Properties predicted by machine learning for known or invented materials (not calculations)

Formula, Symmetry, Functional, Hole eff. mass (ab plane) [m0]
Co4Nb2O9, "P-3c1, No. 165", ML-r2SCAN+U, 9
K2MgCoF6, P4/mmm, ML-r2SCAN+U, 21
Ag2SeO4, "I-42m, No. 121", ML-r2SCAN, 1.1
Na3SiH7, "P4/mbm, No. 127", ML-r2SCAN, 1.4
Al(OH)3, R-3, ML-r2SCAN, 5
Au2MgPtO6, R-3, ML-r2SCAN, 2.5
AgZn2IO6, "R3, No. 146", ML-r2SCAN+U, 4
CsScSn, "P4/nmm, No. 129", ML-r2SCAN, 1.4
AlInTe4Au2, "R3, No. 146", ML-r2SCAN+rVV10, 0.5
MgOsF6, R-3, ML-r2SCAN, 21
Ba4AsPO, I4mm, ML-r2SCAN+rVV10, 0.4
TiMo3Se2S6, P-6m2, ML-r2SCAN+rVV10, 0.8